Zr4C2PS (P-6m2), (20-21) surface; ML-r2SCAN+D4; work function φ: 3.5 eV
LaZrPt6 (P4/mmm), (112)-oriented surface; ML-DFT-r2SCAN; work function φ: 4.3 eV
TaGe2 (P6422), (11-21)-oriented surface; ML-r2SCAN+rVV10; work function φ: 4.5 eV
Li3Ga2 (R-3m), (01-15) surface; ML-DFT-r2SCAN; work function φ: 3.5 eV
Ti29S30 (Cm), (021)-oriented surface; ML-DFT-r2SCAN; work function φ: 3.8 eV
Er2RhSi3 (P63/mmc), (10-11) surface; ML-r2SCAN+rVV10; work function φ: 3.8 eV
IrTe2 (Pa-3), (201)-oriented surface; ML-r2SCAN+rVV10; work function φ: 4.8 eV
Mg17Zn12 (I-43m), (310)-oriented surface; ML-DFT-r2SCAN; work function φ: 3.8 eV
VCo6 (I4/mmm), (001)-oriented surface; ML-DFT-r2SCAN; work function φ: 4.4 eV
BaYAl4 (F-43m), (110) surface; ML-DFT-r2SCAN; work function φ: 3.4 eV
TaIr12In3B2 (R3m), (01-18) surface; ML-DFT-r2SCAN; work function φ: 4.9 eV
RhCuAgZn (F-43m), (110)-oriented surface; ML-DFT-r2SCAN; work function φ: 4.6 eV